# Neural-network predictions for known or invented materials (not first-principles results)

With ML-r2SCAN+U+rVV10, we obtain for a (013) slab of Mn2TiO4 (manganese titanium oxide) (space group Pnma, #62) an IP of 5.3 eV.